InAs–ZnS₁₋ₓSeₓ (x = 0.9375) heterointerface grown on GaAs(001); ML-HSE06+SOC (remark: this method failed a lab check); valence band lineup (InAs measured from ZnS₀.₀₆₂₅Se₀.₉₃₇₅) 1.24 eV
Si0.8125Ge0.1875/Ge on Si0.71875Ge0.28125(001); ML-HSE06+SOC (remark: this method failed a lab check); valence band lineup (Si₀.₈₁₂₅Ge₀.₁₈₇₅ measured from Ge) -0.82 eV
AlAs–In₀.₃₁₂₅Ga₀.₆₈₇₅As₀.₈₁₂₅P₀.₁₈₇₅ heterointerface grown on GaAs(001); ML-HSE06+SOC (remark: this method failed a lab check); valence band lineup (AlAs measured from In₀.₃₁₂₅Ga₀.₆₈₇₅As₀.₈₁₂₅P₀.₁₈₇₅) -0.60 eV
Si0.28125Ge0.71875/MgS on ZnSe(001); ML-HSE06+SOC (remark: this method failed a lab check); valence band lineup (Si₀.₂₈₁₂₅Ge₀.₇₁₈₇₅ measured from MgS) 2.54 eV
MgS₁₋ₓSeₓ (x = 0.6875)–InₓAl₁₋ₓAs (x = 0.25) heterointerface grown on In₀.₁₈₇₅Al₀.₂₅Ga₀.₅₆₂₅As(110); ML-HSE06+SOC (remark: this method failed a lab check); valence band lineup (MgS₀.₃₁₂₅Se₀.₆₈₇₅ measured from In₀.₂₅Al₀.₇₅As) -1.77 eV
InAs0.3125P0.6875/In0.5Al0.4375Ga0.0625As on InP(001); ML-HSE06+SOC (remark: this method failed a lab check); valence band lineup (InAs₀.₃₁₂₅P₀.₆₈₇₅ measured from In₀.₅Al₀.₄₃₇₅Ga₀.₀₆₂₅As) -0.01 eV
InP–AlAs₁₋ₓSbₓ (x = 0.75) heterointerface grown on InP(001); ML-HSE06+SOC (remark: this method failed a lab check); valence band lineup (InP measured from AlAs₀.₂₅Sb₀.₇₅) -0.72 eV
AlAs/In0.0625Al0.9375As0.1875Sb0.8125 on InAs(110); ML-HSE06+SOC (remark: this method failed a lab check); valence band lineup (AlAs measured from In₀.₀₆₂₅Al₀.₉₃₇₅As₀.₁₈₇₅Sb₀.₈₁₂₅) -0.43 eV